Properties predicted by machine learning.

## Ba6InSnN2 (P4/mmm)
ML-r2SCAN+rVV10 results
Re ε_r at 633 nm wavelength: 4.8